Mn₂AlSi₂ in Cmmm; ML-DFT-r2SCAN; mean linear thermal expansion at 300 K: 11.6 ppm/K
ZrBe₁₇InRu₃Rh₂ in P1; ML-r2SCAN, quasi-harmonic to first order; mean linear thermal expansion at 300 K by r2SCAN: 8.3 10⁻⁶/K
NiPt₂Se₃S₂ in C2/m; ML-DFT-r2SCAN; mean linear thermal expansion at 300 K: 9.0 ppm/K
ordered AlSb₀.₁₂₅As₀.₈₇₅ in F4̄3m; ML-DFT-r2SCAN; mean linear thermal expansion at 300 K: 4.7 ppm/K
Bi2MnSe4 in R-3m; ML-r2SCAN+rVV10; mean linear thermal expansion at 300 K: 14.9 ppm/K
calcium stannate in R3c; ML-r2SCAN, quasi-harmonic to first order; mean linear thermal expansion at 300 K by r2SCAN: 7.1 10⁻⁶/K
LuHf₂TaC₄ in R3̄m; ML-DFT-r2SCAN; mean linear thermal expansion at 300 K: 6.1 ppm/K
Hf2La5PtB in Cm; ML-r2SCAN, quasi-harmonic to first order; mean linear thermal expansion at 300 K by r2SCAN: 9.2 10⁻⁶/K
ZrZn4FePd6 in P4/mmm; ML-r2SCAN, quasi-harmonic to first order; mean linear thermal expansion at 300 K by r2SCAN: 13.7 10⁻⁶/K
Pr3GaO6 in Cmc21; ML-DFT-r2SCAN; mean linear thermal expansion at 300 K: 8.8 ppm/K
ordered In₀.₂₅Ga₀.₇₅P in P4̄3m; ML-r2SCAN+rVV10; mean linear thermal expansion at 300 K: 5.1 ppm/K
AcLa₂GaPt₃O₁₁ in P3̄m1; ML-r2SCAN+rVV10, quasi-harmonic to first order; mean linear thermal expansion at 300 K by r2SCAN: 6.6 10⁻⁶/K